{"compound": "CaHBr", "space_group": "P4/nmm", "system": "at 300 K", "method": "ML-r2SCAN", "four phonon percent of heat carrying phonons scattering": 11.8}
{"compound": "Rh4Ag8Ga9YCa6", "space_group": "Cmcm, No. 63", "method": "ML-r2SCAN", "interband ε2 (3 eV)": 7.77}
{"compound": "GaCo2ScY", "space_group": "Imm2, No. 44", "method": "ML-r2SCAN", "interband ε2 (0.75 eV)": 42.5}
{"compound": "Al5IrOs3Si", "space_group": "P4mm, No. 99", "method": "ML-r2SCAN", "magnetisation [T]": 0.018}